crystal	symmetry	system	functional	remark	result
melt-quenched amorphous Se₅₀In₂₇As₂₃	-	-	ML-r2SCAN+rVV10	a learned potential made the glass	mass density 5.25 g/cm^3
(100)-oriented triclinic ordered CsVMo₀.₅W₀.₅N₄ surface	P1̄	-	ML-r2SCAN+rVV10	-	valence band maximum below the vacuum level 4.01 eV
rhombohedral Bi₂Te₂S	R3m	at 300 K	ML-r2SCAN+rVV10	-	lattice thermal conductivity without isotope scattering 1.59 W/m·K
(101̄2)-oriented hexagonal DyCuB₄ surface	P6/mmm	-	ML-r²SCAN	-	E_vac − E_F 3.82 eV
(0001)-oriented rhombohedral Y₈GeP₃Se₄ surface	R3̄m	-	ML-r²SCAN	-	E_surf 1.31 J m⁻²
melt-quenched amorphous Te₅₆Ge₄₀Sb₄	-	-	ML-HSE06	a learned potential made the glass	estimated gap without tail states 1.19 eV
(210)-oriented tetragonal Ba₂SrZn₂ surface	P4/mbm	-	an ML model of the study of adsorption in HSE06 (starting from r2SCAN's structures)	-	adsorption energy E_ads of Cl at the HSE06 level -2.92 eV
LaS on AlGaN₂(0001̄)	-	-	ML-r2SCAN with HSE06 band edges	this method failed a lab check	Φ_Bn 2.25 eV
melt-quenched amorphous N₂₅W₇₅	-	-	ML-r²SCAN	a learned potential made the glass	E_form 0.17 eV/atom
rhombohedral Mg₂AlVO₆	R3	-	ML-r²SCAN	-	clamped-ion permittivity ε_∞ computed with the r2SCAN functional 4.80
KBr(110) (Fm3̄m)/YPO₄(110) (I4₁/amd) heterojunction	-	-	ML-r2SCAN+rVV10 with HSE06 band edges	-	VBO (KBr relative to YPO₄) 1.30 eV
film of Cu(111) on Ti-terminated orthorhombic perovskite-type CaTiO₃(010)	-	-	ML-r2SCAN+rVV10	this method failed a lab check	work of separation (WoS) 1.09 J m⁻²
C8H9BiF5OS	P-1	-	ML-r2SCAN+rVV10	-	electron effective mass 3.3 m_0
(100)-oriented orthorhombic AmY(GaO₃)₂ surface	Fmmm	-	ML-RPBE	-	DFT-RPBE adsorption energy E_ads of N 2.00 eV
I41md NbAs(101) on Fm-3m LiI(100)	-	-	ML-r2SCAN+rVV10	this method failed a lab check	work of interfacial separation 0.59 J m⁻²
(0001)-oriented trigonal Ca₂₄Ru₅VO₃₆ surface	P3̄	from the bulk band edges	ML-r²SCAN	-	valence band maximum below the vacuum level 3.23 eV
amorphous Y38Zr34Ta28 oxide	-	-	ML-r2SCAN+rVV10	a learned potential made the glass	E_form -3.58 eV/atom
(112̄0)-oriented rhombohedral Cu₃InO₆ surface	R3̄	-	ML-BEEF-vdW, on RPBE's structures	-	E_ads(N) from BEEF-vdW 1.49 eV
C11H13BrN2O2	P21	-	ML-r2SCAN+rVV10	-	electron effective mass 6.4 m_0
amorphous Ge49S39Se12	-	-	ML-HSE06	a learned potential made the glass	estimated gap without tail states 2.04 eV
cubic Sr₄DyInSi₂Ge₂	F4̄3m	-	ML-r²SCAN	4f levels left out	estimated electronic band gap 0.05 eV
Fm-3m TiN(100) on F-43m CuI(110)	-	-	ML-r2SCAN+rVV10 with HSE06 band edges	this method failed a lab check	Φ_Bn 1.02 eV
interface of Ba₀.₅Sr₀.₅TiO₃ with Ba₀.₅Sr₀.₅Hf₀.₇₅Sn₀.₂₅O₃, (001) orientation, at the in-plane lattice constant of Sr₀.₅Pb₀.₅HfO₃	-	-	an ML model of a dielectric-dependent hybrid+SOC	this method failed a lab check	CBO (Ba₀.₅Sr₀.₅Hf₀.₇₅Sn₀.₂₅O₃ relative to Ba₀.₅Sr₀.₅TiO₃) 2.45 eV
tetragonal BaCoSn	P4/nmm	-	ML-r2SCAN+rVV10	-	plasma frequency 1.93 eV
(100)-oriented orthorhombic Ba₂TbInSe₅ surface	Cmc2₁	from the bulk band edges	ML-HSE06	4f levels left out	valence band maximum below the vacuum level 5.25 eV
Y5AgS4	C2/m	-	ML-PBEsol	-	intrinsic resistivity at 300 K 49 uOhm cm
Sc2Pd	Fm-3m	(110) surface	ML-r²SCAN	-	E_surf 1.31 J m⁻²
triclinic Nd₃Mn₆HgO₁₈	P1	-	ML-r²SCAN	-	bulk elastic modulus 172 GPa
interface of In₀.₆₈₇₅Ga₀.₃₁₂₅As₀.₇₅P₀.₂₅ with In₀.₀₆₂₅Ga₀.₉₃₇₅As₀.₃₇₅Sb₀.₆₂₅, (001) orientation, at the in-plane lattice constant of GaSb	-	-	ML-HSE06+SOC	this method failed a lab check	VBO (In₀.₆₈₇₅Ga₀.₃₁₂₅As₀.₇₅P₀.₂₅ relative to In₀.₀₆₂₅Ga₀.₉₃₇₅As₀.₃₇₅Sb₀.₆₂₅) -0.41 eV
monoclinic PdAl₂SiC₃	P2₁/c	-	ML-HSEsol	-	estimated electronic band gap 0.53 eV
(101)-oriented tetragonal Hf₆Sc₃Co₃B₁₂W₂ surface	I4̄	-	ML-r²SCAN	-	adsorption energy of CO calculated with the r²SCAN functional -3.04 eV
V2W4O17	P2/m	-	ML-r²SCAN	-	electron effective mass 0.70 m_0